Estimates for ideal, clean interfaces

| Compound | Functional | Work of separation [J/m²] |
|---|---|---|
| P63mc AlN(10-10) on P42/mnm Bi2MgO6(100) | ML-r2SCAN+rVV10 | 2.8 |
| fcc Cu(110)/cubic LaMg2(111) interface | ML-r2SCAN+rVV10 | 2.59 |
| rhombohedral Ga7Te10(01-12)/cuprite Cu2O(110) interface | ML-r2SCAN+rVV10 | 1.06 |
| monoclinic Ni3Sn4(001)/orthorhombic ZrGe2(010) interface | ML-r2SCAN+rVV10 | 2.3 |